Estimated by a model fitted to DFT

hexagonal Nb4AlC3(0001)/cubic barium oxide (100) was studied in ML-r²SCAN+rVV10 (remark: this method failed a lab check: work of separation), where its work of separation equals 1.07 J/m².
Within ML-r²SCAN+rVV10, Imma BaAg2(011) on Ccce AuSn4(010) is found to have a work of separation of 1.14 J/m².